According to ML-r²SCAN, amorphous Si87Ba13 oxide (remark: a learned potential made the glass) has a DC dielectric constant of 5.46.

According to ML-r²SCAN, amorphous Se38Ge32Te22Si8 (remark: a learned potential made the glass) has a DC dielectric constant of 14.7.

At the ML-r²SCAN level, amorphous Al0.34Zr0.32Hf0.23Si0.11O1.59N0.16 (remark: a learned potential made the glass) shows a DC dielectric constant of 15.5.

At the ML-r²SCAN level, amorphous PbO-Sc2O3-B2O3 (molar ratio 79.5:17.5:3) (remark: a learned potential made the glass) shows a DC dielectric constant of 19.6.